formula & symmetry & method & remark & result \\
\hline
a-Ta$_{0.96}$Ge$_{0.04}$O$_{2.48}$ & - & ML-r2SCAN with HSE06's shift & a learned potential made the glass; this method failed a lab check & predicted Tauc gap 4.68 eV \\
Bi$_{2}$Rh$_{2}$NbY & Pmn2$_{1}$ & ML-r²SCAN & - & bulk modulus 121 GPa \\
Sn2Al3CoDy3 & P-62m & ML-r²SCAN & - & resistivity at 300 K 41.4 μΩ cm \\
Mo$_{2}$CdCa$_{11}$O$_{12}$F$_{12}$ & P1 & ML-HSE06 & - & predicted band gap 3.98 eV \\